Properties predicted by machine learning for known or invented materials (not calculations):

[ML-r²SCAN] NaHo2AsO6 in R-3: spacing of the two lowest CBs = 1.61 eV